# Learned estimates of DFT results for known or invented materials

SiAsSe (I-4m2) by ML-DD-r2SCANH with spin-orbit coupling → DD-r2SCANH minimum direct gap minus fundamental gap 0.239 eV
MnCu23O24 (C2/m) by ML-r2SCAN+U → mean sound speed 2.83 km s⁻¹